At the ML-r2SCAN+U level, Pb6CoTi2YO13 (Pnma) (at 300 K) shows an isotope-pure lattice thermal conductivity (LTC) of 1.17 W m⁻¹ K⁻¹.
At the ML-r²SCAN level, V3PaLi12O16 (Cm) shows a G of 34.2 GPa.
At the ML-r²SCAN level, a neutral C vacancy defect (VC) in Ti3C2 (Immm) (C-rich) shows an energy of formation of 2.48 eV.
At the ML-r2SCAN+rVV10 level, the (0001) surface of CsAu3Se2 (P-3m1) shows an ionization energy of 3.96 eV.
At the ML model of a learned potential level, glassy Ge22As12S66 shows a density of 2.54 g/cm³.
At the ML-r2SCAN with HSE06's shift level, glassy 64SrO–36HfO2 (mol%) (remark: a learned potential made the glass; this method failed a lab check) shows an estimated Tauc bandgap E_g of 4.88 eV.
At the ML-r²SCAN level, CrPt on zirconia (remark: a learned potential made the glass) shows a W_sep (unrelaxed) of 2.66 J m⁻².
According to ML-HSE06, a Se vacancy defect (VSe) in SnMgLi2Se3S (Cm) (remark: further charges may be stable) has a (-/0) charge transition level above the VBM of 2.66 eV.